Values estimated by a neural network for real and hypothetical materials (not simulated directly):

ML-r2SCAN+U+rVV10 predicts that Br6KLiU (P-31c, no. 163) has a formation energy of -1.72 eV/atom.
ML-DFT (r2SCAN) gives Ca2CuNRh (P4/mmm, no. 123) a bulk modulus of 85 GPa.